Machine-learning estimates, not calculations

With ML-predicted r2SCAN+rVV10, we obtain for Ru(0001) on Sb2O3(100) (valentinite structure) (remark: this method failed a lab check: a work of adhesion's change between two substrates) a work of separation of 0.84 J/m².
Calculations on the ScNi2(111)/Ti3Al(0001) interface with ML-predicted r2SCAN+rVV10 yield a work of separation of 4.74 J/m².
Calculations on the ZrB12(111)/TiRe(100) interface with ML-predicted r2SCAN+rVV10 yield a work of separation of 6.18 J/m².
With ML-predicted r2SCAN+rVV10, we obtain for Pbcn W2C(010) on Pnma PbBr2(001) (remark: this method failed a lab check: work of separation) a work of separation of 1.39 J/m².